Output of a DFT surrogate for real and hypothetical materials

With ML-r²SCAN, we obtain for RhAuB4 (Pbam) a universal anisotropy of 1.59. With ML-r2SCAN+rVV10 shifted to the HSE06 gap, we obtain for K3HClF (P21/m) an estimated optical absorption onset relative to Eg of 0.211 eV.